Estimated by a model fitted to DFT

{"formula": "m-zirconium oxide", "case": "Ni-Sb pair (Ni_{i}–Sb_{Zr})", "xc": "estimated HSE06", "remark": "shallow levels aren't counted", "(+1/-1) charge transition level above the VBM [eV]": 3.54}
{"formula": "carbon", "sg": "Fd-3m", "case": "Li-Te pair (Li_{i}–Te_{C})", "xc": "ML-estimated HSE06", "remark": "shallow levels aren't counted", "(+2/+1) charge transition level above the VBM [eV]": 1.47}
{"formula": "β-trisilicon tetranitride", "case": "C-Re pair (C_{i}–Re_{Si})", "xc": "ML-estimated HSE06", "remark": "shallow levels aren't counted", "(+3/+2) charge transition level above the VBM [eV]": 0.15}
{"formula": "hexagonal La2O3", "sg": "P-3m1", "case": "Be on La's site next to Hf on La's site", "xc": "estimated HSE06", "remark": "shallow levels aren't counted", "(+2/0) charge transition level above the VBM [eV]": 1.01}
{"formula": "bixbyite In2O3", "sg": "Ia-3", "case": "Cu on In's site next to W on In's site", "xc": "ML-estimated HSE06", "remark": "shallow levels aren't counted", "(+3/+2) charge transition level above the VBM [eV]": 0.24}
{"formula": "wurtzite GaN", "sg": "P63mc", "case": "K on Ga's site next to Li on Ga's site", "xc": "surrogate HSE06", "remark": "shallow levels aren't counted", "(0/-1) charge transition level above the VBM [eV]": 1.33}
{"formula": "C-type scandium(III) oxide", "case": "Ga-Ca pair (Ga_{Sc}–Ca_{Sc})", "xc": "ML-estimated HSE06", "remark": "shallow levels aren't counted", "(+1/0) charge transition level above the VBM [eV]": 0.64}
{"formula": "monoclinic HfO2", "sg": "P21/c", "case": "Br on O's site next to Sr on Hf's site", "xc": "surrogate HSE06", "remark": "shallow levels aren't counted", "(+1/-1) charge transition level above the VBM [eV]": 1.41}
{"formula": "alpha-Al2O3", "sg": "R-3c", "case": "Cd on Al's site next to P on Al's site", "xc": "ML-predicted HSE06", "remark": "shallow levels aren't counted", "(+1/-1) charge transition level above the VBM [eV]": 5.29}
{"formula": "ordered Hf0.5Zr0.5O2", "sg": "Pc", "case": "vacancy-La pair (V_{Hf}–La_{Hf}), modeled as an ordered alloy", "xc": "ML-estimated HSE06", "remark": "shallow levels aren't counted", "(-1/-2) charge transition level above the VBM [eV]": 1.89}
{"formula": "4H-carborundum", "case": "Sr-F pair (Sr_{Si}–F_{Si})", "xc": "estimated HSE06", "remark": "shallow levels aren't counted", "(-1/-2) charge transition level above the VBM [eV]": 2.55}
{"formula": "aluminium nitride", "case": "Zr-W pair (Zr_{Al}–W_{Al})", "xc": "ML-estimated HSE06", "remark": "shallow levels aren't counted", "(-1/-2) charge transition level above the VBM [eV]": 5.27}
{"formula": "sinoite (disilicon dinitride oxide)", "case": "Fe-Al pair (Fe_{i}–Al_{Si})", "xc": "surrogate HSE06", "remark": "shallow levels aren't counted", "(+1/0) charge transition level above the VBM [eV]": 1.43}
{"formula": "β-gallia", "case": "Li-Ga pair (Li_{i}–Ga_{i})", "xc": "ML-estimated HSE06", "remark": "shallow levels aren't counted", "(+2/0) charge transition level above the VBM [eV]": 4.13}
{"formula": "gallium monoarsenide", "case": "F-Cu pair (F_{As}–Cu_{Ga})", "xc": "ML-estimated HSE06", "remark": "shallow levels aren't counted", "(0/-2) charge transition level above the VBM [eV]": 1.32}
{"formula": "zinc-blende ZnS", "sg": "F-43m", "case": "Lu-Ag pair (Lu_{Zn}–Ag_{Zn})", "xc": "surrogate HSE06", "remark": "shallow levels aren't counted", "(+1/0) charge transition level above the VBM [eV]": 0.27}
{"formula": "wurtzite beryllium monoxide", "case": "Hf-C pair (Hf_{Be}–C_{O})", "xc": "ML-predicted HSE06", "remark": "shallow levels aren't counted", "(+1/0) charge transition level above the VBM [eV]": 3.58}
{"formula": "diamond cubic Si", "sg": "Fd-3m", "case": "Se on Si's site next to interstitial Fe", "xc": "ML-predicted HSE06", "remark": "shallow levels aren't counted", "(+2/+1) charge transition level above the VBM [eV]": 0.47}
{"formula": "rutile germanium oxide", "case": "Se-Mn pair (Se_{O}–Mn_{Ge})", "xc": "ML-HSE06", "remark": "shallow levels aren't counted", "(0/-1) charge transition level above the VBM [eV]": 2.53}
{"formula": "2H-tungsten(IV) selenide", "sg": "P6_3/mmc", "case": "Li-C pair (Li_{W}–C_{Se})", "xc": "ML-estimated HSE06", "remark": "shallow levels aren't counted", "(-2/-3) charge transition level above the VBM [eV]": 1.22}
{"formula": "zinc telluride", "case": "Nb-Ag pair (Nb_{Zn}–Ag_{Zn})", "xc": "surrogate HSE06", "remark": "shallow levels aren't counted", "(0/-1) charge transition level above the VBM [eV]": 1.56}
{"formula": "zircon (ZrSiO4)", "case": "P-Fe pair (P_{Si}–Fe_{Si})", "xc": "ML-estimated HSE06", "remark": "shallow levels aren't counted", "(0/-1) charge transition level above the VBM [eV]": 4.64}